Crystal; Space group; Functional; Result
Bi3Ir2Rh; No. 123; ML-DFT-r2SCAN; estimated band gap E_g 0.00 eV
Rb2Si2Se5; Cmcm; ML-r2SCAN+rVV10; hole mass 2.37 mₑ